Predictions of a model fitted to DFT for possibly hypothetical materials (not calculations)

ML-r2SCAN+rVV10 run on monoclinic La₁₂TiInGe₄Te₆ (C2/m, No. 12) finished: average interband dielectric loss factor ε″ over the 800–2500 nm band = 16.2
ML-r²SCAN run on tetragonal HfNi₁₅Ge₄ (P4/mmm, No. 123) finished: average interband dielectric loss factor ε″ over the 800–2500 nm band = 56.9
ML-r²SCAN run on Ca2Rh3SiAl4 (C2/c) finished: average interband dielectric loss factor ε″ over the 800–2500 nm band = 44.2
ML-r²SCAN run on orthorhombic V₁₆FeSb₁₆Mo₃ (Cmce, No. 64) finished: average interband dielectric loss factor ε″ over the 800–2500 nm band = 33.1
ML-r²SCAN run on Sc3B2Ga3 (Cmcm) finished: average interband dielectric loss factor ε″ over the 800–2500 nm band = 29.4
ML-r2SCAN+rVV10 run on LaCoGa (I41md) finished: average interband dielectric loss factor ε″ over the 800–2500 nm band = 39.5
ML-r²SCAN run on Y4ZrSe3 (P-6c2) finished: average interband dielectric loss factor ε″ over the 800–2500 nm band = 27.2
ML-r²SCAN run on tetragonal SrZnZrPt₂ (I4̄m2, No. 119) finished: average interband dielectric loss factor ε″ over the 800–2500 nm band = 26.6
ML-r²SCAN run on hexagonal Mg₃RhIrGa₃Ge (P6̄, No. 174) finished: average interband dielectric loss factor ε″ over the 800–2500 nm band = 33.5
ML-r²SCAN run on orthorhombic MgPtZn (Imma, No. 74) finished: average interband dielectric loss factor ε″ over the 800–2500 nm band = 29.7
ML-r²SCAN run on ScNb3Cu (C2/m) finished: average interband dielectric loss factor ε″ over the 800–2500 nm band = 60.7
ML-r²SCAN run on trigonal La₁₂Al₇Zn₅ (P312, No. 149) finished: average interband dielectric loss factor ε″ over the 800–2500 nm band = 46.5
ML-r²SCAN run on monoclinic HfZr₄C₄ (C2/m, No. 12) finished: average interband dielectric loss factor ε″ over the 800–2500 nm band = 20.4
ML-r²SCAN run on cubic LuRu (Pm3̄m, No. 221) finished: average interband dielectric loss factor ε″ over the 800–2500 nm band = 8.3
ML-r2SCAN+rVV10 run on BSn2Bi (P1) finished: average interband dielectric loss factor ε″ over the 800–2500 nm band = 33.4
ML-r²SCAN run on orthorhombic TiAg₂ (Fddd, No. 70) finished: average interband dielectric loss factor ε″ over the 800–2500 nm band = 37.6
ML-r²SCAN run on hexagonal Tm₅Ga₃C (P6₃/mcm, No. 193) finished: average interband dielectric loss factor ε″ over the 800–2500 nm band = 30.0
ML-r²SCAN run on Mg4ScFe5Rh9 (P42/m) finished: average interband dielectric loss factor ε″ over the 800–2500 nm band = 29.8
ML-r²SCAN run on cubic NaPt₂Ir₄ (Fd3̄m, No. 227) finished: average interband dielectric loss factor ε″ over the 800–2500 nm band = 80.2
ML-r²SCAN run on tetragonal La₃YBe₂Cu₂Ge₄Ru₆ (P4/mmm, No. 123) finished: average interband dielectric loss factor ε″ over the 800–2500 nm band = 29.9
ML-r2SCAN+rVV10 run on trigonal MnTeO (P3m1, No. 156) finished: average interband dielectric loss factor ε″ over the 800–2500 nm band = 16.7
ML-r²SCAN run on monoclinic Ru₃Al₈ (C2/m, No. 12) finished: average interband dielectric loss factor ε″ over the 800–2500 nm band = 11.9
ML-r²SCAN run on monoclinic AlSiPPd₈ (C2/m, No. 12) finished: average interband dielectric loss factor ε″ over the 800–2500 nm band = 33.8
ML-r2SCAN+rVV10 run on CuRhSe4 (C2/m) finished: average interband dielectric loss factor ε″ over the 800–2500 nm band = 37.9
ML-r²SCAN run on Pu8Sn5N3 (Cmmm) finished: average interband dielectric loss factor ε″ over the 800–2500 nm band = 28.9
ML-r²SCAN run on monoclinic Cr₃SrO (Cm, No. 8) finished: average interband dielectric loss factor ε″ over the 800–2500 nm band = 19.0
ML-r²SCAN run on orthorhombic CaWB₄ (Pbam, No. 55) finished: average interband dielectric loss factor ε″ over the 800–2500 nm band = 19.3
ML-r²SCAN run on trigonal Zn₁₀CuAu (P3̄m1, No. 164) finished: average interband dielectric loss factor ε″ over the 800–2500 nm band = 44.0
ML-r²SCAN run on orthorhombic PtZn₅ (Cmmm, No. 65) finished: average interband dielectric loss factor ε″ over the 800–2500 nm band = 33.3
ML-r²SCAN run on trigonal Sc₂Ta₂AgPdRh₂ (P3̄m1, No. 164) finished: average interband dielectric loss factor ε″ over the 800–2500 nm band = 47.5
ML-r2SCAN+rVV10 run on cubic Ta₂NbS₆ (Fm3̄m, No. 225) finished: average interband dielectric loss factor ε″ over the 800–2500 nm band = 6.9
ML-r²SCAN run on tetragonal Ru₂ZnSn (I4/mmm, No. 139) finished: average interband dielectric loss factor ε″ over the 800–2500 nm band = 13.3